# Properties predicted by machine learning for materials that may not exist

At the ML-r²SCAN+rVV10 level, C4H14MnN8O6 (P1) shows a hole mass of 12.4 m_e.
According to ML-DFT-r2SCAN, Rb4BaCaF8 (R3m, no. 160) has a hole mass of 11.7 m_e.
According to ML-DFT-r2SCAN, K2Se2O7 (C2, no. 5) has a hole mass of 16.6 m_e.
At the ML-r²SCAN+rVV10 level, Si2As2S3 (Fm-3m, no. 225) shows a hole mass of 0.92 m_e.
According to ML-DFT-r2SCAN, Bi4CaO9 (P2/c, no. 13) has a hole mass of 2.89 m_e.
According to ML-r²SCAN+rVV10, IrRhBr2Cl4 (P2_12_12_1, no. 19) has a hole mass of 4.1 m_e.
At the ML-r²SCAN+rVV10 level, Rb2MoF8 (Pnma, no. 62) shows a hole mass of 19.1 m_e.
According to ML-r²SCAN+rVV10, Sr6O11I2 (Cmcm, no. 63) has a hole mass of 5.2 m_e.
At the ML-DFT-r2SCAN level, Sr3TbRhO6 (R-3c) shows a hole mass of 4.2 m_e.
According to ML-r²SCAN+rVV10, Rb9SrBiBr14 (Pnma) has a hole mass of 13.1 m_e.
At the ML-r²SCAN+rVV10 level, Cs3KHf2O6 (Pmc21) shows a hole mass of 6.1 m_e.
According to ML-r²SCAN+rVV10, YAl3(BO3)4 (R32, no. 155) has a hole mass of 7.9 m_e.
At the ML-DFT-r2SCAN level, RbAc(SO4)2 (P21/c) shows a hole mass of 14.2 m_e.
According to ML-DFT-r2SCAN, SnGdMnSe3 (Pnma, no. 62) has a hole mass of 1.06 m_e.
According to ML-DFT-r2SCAN, K2LaIO6 (Fm-3m, no. 225) has a hole mass of 2.85 m_e.
According to ML-DFT-r2SCAN, Cs3PbCd2F9 (P-3m1, no. 164) has a hole mass of 1.09 m_e.
According to ML-DFT-r2SCAN, KAu3GeS4 (P2_12_12_1, no. 19) has a hole mass of 1.16 m_e.
According to ML-DFT-r2SCAN, CsBrF2 (R-3m, no. 166) has a hole mass of 5.9 m_e.
At the ML-DFT-r2SCAN level, CuIn2GaO5 (C2/m) shows a hole mass of 4.2 m_e.
At the ML-r²SCAN+U level, PtTlPaO6 (P312, no. 149) shows a hole mass of 2.27 m_e.
According to ML-r²SCAN+rVV10, SiC2H4F4 (P-1, no. 2) has a hole mass of 5.1 m_e.
At the ML-r²SCAN+rVV10 level, C4H12Cl4N2Pt (Cmce) shows a hole mass of 5.6 m_e.
At the ML-DFT-r2SCAN level, K4GaRh3C4O12 (P-1, no. 2) shows a hole mass of 8.3 m_e.
According to ML-r²SCAN+rVV10, ordered SrI0.5Cl1.5 (C2/m, no. 12) has a hole mass of 2.30 m_e.
At the ML-DFT-r2SCAN level, Ba5Si2N6 (P-1) shows a hole mass of 2.62 m_e.
According to ML-r²SCAN+rVV10, TaTe2Br6 (Pmn21) has a hole mass of 4.3 m_e.
At the ML-r²SCAN+U level, FrMn3AlO8 (Cm) shows a hole mass of 8.9 m_e.
At the ML-r²SCAN+rVV10 level, Na3PbCl6 (Pc, no. 7) shows a hole mass of 8.2 m_e.
According to ML-r²SCAN+rVV10, FrCs2I3 (P-3m1, no. 164) has a hole mass of 3.4 m_e.
According to ML-r²SCAN+rVV10, TlBiS2 (R-3m, no. 166) has a hole mass of 0.247 m_e.
At the ML-DFT-r2SCAN level, Ca6RuO8 (Fm-3m) shows a hole mass of 4.2 m_e.
According to ML-DFT-r2SCAN, Li4LuTaO6 (C2, no. 5) has a hole mass of 2.67 m_e.